Estimates only: a machine-learned model predicted what each named method would give, and no value below is a calculation or measurement. Some random noise has been added.

For the 1NN complex of a single Fe atom replacing Ge with vanadium at a site normally held by Si in SiGe, ordered as zinc blende (the real alloy is random) (remark: all defects neutral), the surrogate HSE06 defect-defect binding energy is about 2.6 eV.
Surrogate HSE06 | one B atom in place of a host Ge atom with one Zr atom in place of a host Ge atom as its nearest neighbour in SiGe | complex binding energy (sum of the two neutral formation energies minus that of the neutral pair) | about 0.05 eV
If surrogate HSE06 is used for the defect in Ge made by adding interstitial C to the vacancy-dopant cluster CV, the resulting interstitial binding energy (relative to the existing neutral cluster and a distant neutral interstitial, positive if bound) is about 3.77 eV.
Applied to interstitial Mo added to a single Sb3V defect in germanium (remark: all defects neutral), surrogate HSE06 gives the interstitial trapping energy as 1.9 eV.
Note on the nearest-neighbour pair of one Zn atom in an interstitial position and a single Cu atom replacing Si in silicon: defect-pair binding energy (all species neutral, positive for attraction) with surrogate HSE06 is about 1.97 eV.
In the surrogate HSE06 description of a substitutional Br atom with the O interstitial as its nearest neighbour in silicon, the pair binding energy (energy of the isolated neutral defects minus that of the neutral pair) is about 1.23 eV.
The surrogate HSE06 value of the sequential binding energy (energy with which the preformed neutral cluster holds one further neutral interstitial) for the Nb interstitial attached to the vacancy-dopant cluster P2V in Ge is 3.5 eV.
Within surrogate HSE06, the pairwise binding energy for In at a site normally held by Ge adjacent to an extra O atom between lattice sites in SiGe, ordered as zinc blende (the real alloy is random) (remark: all defects neutral) comes to about 0.70 eV.
Question: For the 1NN complex of one C atom in place of a host Si atom with Cd on a host lattice site in Si (Fd-3m), what is the pair stabilization energy (energy saved by combining two neutral defects into a neutral complex) in surrogate HSE06? Answer: 0.6 eV.
Our surrogate HSE06 estimate of the trap binding energy (last interstitial only, all species neutral, positive if trapped) for germanium containing vanadium at an interstitial site attached to a vacancy with two P on neighbouring lattice sites is 3.9 eV.
If you need the association energy (energy released on pairing, with all species neutral) for the 1NN complex of Cu at a site normally held by Si with a single H interstitial in SiGe (F-43m), surrogate HSE06 gives 1.7 eV.
Question: For the C-on-Ge substitution paired with an extra Ru atom between lattice sites at nearest-neighbour distance in SiGe (F-43m), what is the pair dissociation energy (energy needed to split the neutral pair into isolated neutral defects) in surrogate HSE06? Answer: about 0.56 eV.
At the surrogate HSE06 level, the pairing energy (isolated neutral defects minus neutral pair, positive if bound) for the Na_Ge substitutional defect immediately neighbouring Nb at a site normally held by Ge in germanium is about 2.4 eV.
